{"formula": "tetragonal hafnium titanium iridium nitride Hf5Ti5Ir4N8", "sg": "P4/ncc, no. 130", "xc": "ML-HSE", "estimated band gap Eg [eV]": 0.00}
{"formula": "orthorhombic terbium cobalt germanide Tb3Co4Ge4(001) slab", "sg": "Immm, no. 71", "xc": "ML-RPBE", "energy of hydrogen adsorption with the revised Perdew–Burke–Ernzerhof (RPBE) functional [eV]": -0.67}
{"formula": "a-Ta0.78Al0.22Ox", "xc": "ML-r²SCAN+rVV10", "remark": "a learned potential made the glass", "formation energy [eV atom⁻¹]": -3.06}
{"formula": "Fm-3m CsF(100) on I4/mmm Sr2TiO4(001)", "xc": "ML-r²SCAN+rVV10 with HSE06 band edges", "VBM of CsF relative to Sr2TiO4 [eV]": -3.13}